Surrogate-model predictions

Formula; Method; Remark; Work of separation [J m-2]
VP(10-10) (P63/mmc) on YSi2(001) (I41/amd); ML-r2SCAN+rVV10; -; 2.02
MoP2(010) (Cmc21) on CdSe(11-20) (P63mc); ML-r2SCAN+rVV10; this method failed a lab check: work of separation; 0.39
CuAlS2(110) (I-42d) on AlNbO4(110) (C2/m); ML-r2SCAN+rVV10; -; 1.15
Cu(001)/Sc2O3(110) stack; ML-r2SCAN+rVV10; this method failed a lab check: a work of adhesion's change between two substrates; 1.25
Co2MnSn(100) (Fm-3m) on CdSnP2(110) (I-42d); ML-r2SCAN+rVV10; this method failed a lab check: work of separation; 2.79
CuSe2(010) (Pnnm) on CuAl(001) (C2/m); ML-r2SCAN+rVV10; -; 1.7
Fm-3m Co(110) on Fd-3m LuRh2(110); ML-r2SCAN+rVV10; -; 3.77
In(110) (I4/mmm) on CuBS2(101) (I-42d); ML-r2SCAN+rVV10; this method failed a lab check: work of separation; 1.08
Fe2B(001) (I4/mcm) on PdCu3(100) (Pm-3m); ML-r2SCAN+rVV10; -; 4.37
TiRu(100) (Pm-3m) on Na(100) (Im-3m); ML-r2SCAN+rVV10; -; 1.42
NbB(010) (Cmcm) on CuAu(001) (P4/mmm); ML-r2SCAN+rVV10; -; 4.28
I4/mmm Pa(110) on Pnma SrSnO3(001); ML-r2SCAN+rVV10; this method failed a lab check: work of separation; 5.03
Ta2B(001) (I4/mcm) on BaSrTi2O6(110) (I4mm) [perovskite (100)]; ML-r2SCAN+rVV10; this method failed a lab check: work of separation; 3.38
InTe(111) (Fm-3m) on GeSe(100) (Pnma); ML-r2SCAN+rVV10; this method failed a lab check: work of separation; 0.44
I4/mmm In(101) on Pbcn FeAl3Si2(001); ML-r2SCAN+rVV10; -; 1.75
Mo2N(101) (I41/amd) on MgSiN2(100) (Pna21); ML-r2SCAN+rVV10; this method failed a lab check: work of separation; 2.82
TiC(100) (Fm-3m) on Ba2ZrO4(001) (I4/mmm); ML-r2SCAN+rVV10; this method failed a lab check: work of separation; 0.98
Fe3Si(110) (Fm-3m) on PdSe2(001) (Pbca); ML-r2SCAN+rVV10; this method failed a lab check: work of separation; 1.86
LaRh2(111) (Fd-3m) on Ba3P2O8(0001) (R-3m); ML-r2SCAN+rVV10; this method failed a lab check: work of separation; 1.26
K3OI(100) (Pm-3m) on KBr(100) (Fm-3m); ML-r2SCAN+rVV10; -; 0.33
Ta5Si3(110) (I4/mcm) on LaPb3(110) (Pm-3m); ML-r2SCAN+rVV10; -; 2.44
Fm-3m Cu(110) on R32 Ni3Se2(10-11); ML-r2SCAN+rVV10; -; 1.78
Nb2B3(010) (Cmcm) on SiC(110) (F-43m); ML-r2SCAN+rVV10; this method failed a lab check: work of separation; 4.24
Fm-3m HoS(100) on Cmcm La3TaO7(100); ML-r2SCAN+rVV10; this method failed a lab check: work of separation; 1.01